Ni$_8$Rh$_3$SbO$_{16}$ (I4/mmm)
functional: ML-DFT-HSE06
estimated band gap E$_g$: 0.07 eV

Fr$_3$TeF (Pm$\bar{3}$m)
functional: ML-DFT-HSE06
estimated band gap E$_g$: 2.41 eV